Within ML-DD-RSH-CAM with spin-orbit coupling, KLaCe4Ga2I11 (#166) is found to have an estimated bandgap of 1.5 eV. Within ML-HSE06 with spin-orbit coupling, BaSO4 (Cmcm) is found to have an estimated bandgap of 7.7 eV.